Rough figures, taken from calculations and perturbed at random.

In this work, the Em in the (1 0 0) plane (upper bound) for the Zn–vacancy pair moving on the Ga sublattice in Ga₂O₃ (C2/m, no. 12, β-phase, q = -4) (remark: The guest and the vacancy have formal charges of one sign, so they may repel, and be kept together only by the definition) at the approximate DFT-r2SCAN level is 2.12 eV.
The table lists the approximate HSE06 with spin–orbit coupling conduction-band offset (In₀.₀₆₂₅Al₀.₃₁₂₅Ga₀.₆₂₅As minus AlAs₀.₇₅P₀.₂₅) for AlAs0.75P0.25/In0.0625Al0.3125Ga0.625As on GaAs(001) as about 0.09 eV.
At the approximate DFT-HSE06 level, the migration energy (Em) parallel to [0 1 0] for interstitial As (Asᵢ) diffusion in Al₂O₃ (C2/m, no. 12, θ-phase, q = -1) is about 0.49 eV.
For the hexagonal ZnO(101̄0)/zircon-type GdVO₄(110) interface (remark: 4f levels left out), we find the approximate r²SCAN+rVV10 with HSE06 band edges conduction-band offset (ZnO minus GdVO₄) to be about -1.5 eV.
This section concerns the Ga–vacancy pair moving on the Sc sublattice in Sc₂O₃ (Ia3̄, no. 206, bixbyite, q = -3), whose 3D migration energy barrier Em in approximate DFT-HSE06 is about 2.7 eV.
Using approximate r²SCAN with HSE06 band edges, we find that the hole injection barrier for FePb on amorphous Al2O3 (remark: a learned potential made the glass; doubtful) is about 3.9 eV.
The approximate r²SCAN+rVV10 work of interfacial separation per unit area for W(110) in contact with Al₂SiO₅(001) (remark: this method failed a lab check: a work of adhesion's change between two substrates) is 1.11 J/m^2.
Here the (1+/0) defect level above the top of the valence band for C on B's site next to O on N's site in BN (F-43m) is given by approximate PBE0 as 4.20 eV.
In this work, the 3D migration energy barrier Em for the Cu–vacancy pair moving on the Mg sublattice in MgO (q = -2, unpaired electrons: 1) (remark: The lowest form has the vacancy as far from the guest as the definition allows, so they may repel, and be kept together only by the definition) at the approximate DFT-r2SCAN level is 2.2 eV.
Next is the C–vacancy pair moving on the O sublattice in ZrO₂ (P2₁/c, no. 14, monoclinic, q = 0), where approximate DFT-HSE06 puts the maximum saddle-point energy of jumps in which the solute moves at about 2.65 eV.
When the Ga vacancy paired with the Sb vacancy (V_Ga–V_Sb) in GaSb (remark: v_Sb can rearrange into a lower defect) is treated with approximate DFT-HSE06, the Eb (neutral defects, positive if bound) is 2.05 eV.
